{"formula": "orthorhombic Ag2 Cd1 In2 S5", "sg": "C2221, No. 20", "case": "(011) surface", "xc": "ML-r2SCAN+rVV10", "VBM depth below vacuum [eV]": 6.02}